Surrogate-model predictions

- Zn(0001) on N-ended Ti3AlN(001) (antiperovskite structure): ML-estimated r2SCAN+rVV10 (remark: this method has passed no lab check, and failed one on pairs that react) separation work 1.93 J/m^2
- Pmmn Ag3Sn(001) on Fm-3m Co(111): ML-estimated r2SCAN+rVV10 ideal work of separation (W$_{sep}$) 2.37 J/m^2
- Pnma HfSi(001) on P63/mmc Pt2Si3(0001): ML-estimated r2SCAN+rVV10 ideal work of separation (W$_{sep}$) 3.12 J/m^2
- Na$_3$Sb(0001)/ZnSiO$_3$(100) interface: ML-estimated r2SCAN+rVV10 ideal work of separation (W$_{sep}$) 1.69 J/m^2